ML estimates (not simulated directly)

compound & space group & functional & energy offset between the first and second valence bands [eV] \\
\hline
monoclinic CdFr$_4$P$_2$Sb$_2$Sr$_2$Yb & P2$_1$, #4 & ML-r2SCAN+rVV10 & 0.001 \\
triclinic NNbO & P1, #1 & ML-DFT-r2SCAN & 0.182 \\
Be2Si2AsP3 & C2 & ML-DFT-r2SCAN & 0.010 \\
rhombohedral Fr$_9$Pa$_3$Se$_{14}$Si$_2$ & R3m, #160 & ML-r2SCAN+rVV10 & 0.492 \\
monoclinic AlKO$_5$S & C2/c, #15 & ML-DFT-r2SCAN & 0.143 \\
Cs2ZnZrS4 & Fddd & ML-r2SCAN+rVV10 & 0.000 \\
triclinic BiCd$_8$Ga$_8$P$_7$S$_8$ & P1, #1 & ML-DFT-r2SCAN & 0.139 \\
Zr3SiO8 & I-42m & ML-DFT-r2SCAN & 0.017 \\
monoclinic LiAgLaF$_5$ (lithium silver lanthanum fluoride) & C2/c, #15 & ML-DFT-r2SCAN & 0.004 \\
monoclinic MnCl$_3$ (manganese chloride) & C2/c, #15 & ML-DFT-r2SCAN & 0.146 \\
tetragonal Bi$_2$CuO$_4$ (bismuth copper oxide) & I4cm, #108 & ML-DFT-r2SCAN & 0.255 \\
monoclinic In$_2$Na$_2$O$_3$Se & C2, #5 & ML-DFT-r2SCAN & 0.173 \\